Estimates for ideal, clean interfaces

* R-3m PdCoO2(0001) on Pm-3m HoRh(110): ML-predicted r²SCAN+rVV10 work of separation W_sep 4.6 J m⁻²
* tetragonal MoO2 (101)/Dy (10-10) junction: ML-predicted r²SCAN+rVV10 work of separation W_sep 4 J m⁻²
* Pm-3m PrMg(100) on Pm-3m Cu3Au(110): ML-predicted r²SCAN+rVV10 work of separation W_sep 2.7 J m⁻²
* In (110)/Co2FeAl (100) junction: ML-predicted r²SCAN+rVV10 work of separation W_sep 2.8 J m⁻²